Surrogate-model predictions

zinc-blende ZnS (F-43m), Sc on Zn's site next to interstitial Na by ML-HSE06 (remark: shallow levels aren't counted) -> ε(+2/0) above the valence band maximum 2.62 eV